Estimates from a network trained on simulations for known or invented materials (not first-principles results).

Crystal	Space group	System	Method	Remark	Result
Sc6CuAg	I4/mmm	-	ML-r2SCAN	-	formation energy from the elements -0.07 eV/atom
monolayer Bi2Se3 on RuO2(110)	-	-	ML-r2SCAN+rVV10	-	unrelaxed work of separation W_sep 0.40 J/m^2
Ga₂Pd₃(130) surface	Cmcm	-	ML-RPBE	-	work function φ 4.47 eV
Ga₄CaRaO₈	P2₁/c	-	ML-HSE06	-	estimated energy band gap 4.79 eV
TiSO3	P-3	-	ML-HSE06	-	estimated energy band gap 1.74 eV
B2 MgNd	-	-	ML-r2SCAN	-	Drude plasma frequency 3.60 eV
melt-quenched amorphous Si-B-Ba-O (cation ratio Si:B:Ba = 65:31:4)	-	-	ML-r2SCAN+rVV10	a learned potential made the glass	ΔE_form -2.87 eV/atom
Si3ThC	Cmcm	(131) surface	ML-r2SCAN	-	work function φ 3.79 eV
Ga₂NaAgS₄	I4̄	Na vacancy (V(Na))	ML-DD-RSH-CAM	further charges may be stable	(0/1−) thermodynamic transition level above the valence band edge 0.63 eV
ScErSeS₂(101) surface	Pnma	from the bulk band edges	ML-r2SCAN	4f levels left out	ionization potential (IP) 6.11 eV
MoMgCa₂O₆	P2₁/c	-	ML-r2SCAN and HSE06	-	static dielectric constant κ 22.5
Pb₄BaSe₅	P4/mmm	-	ML-r2SCAN+rVV10	-	formation energy from the elements -0.99 eV/atom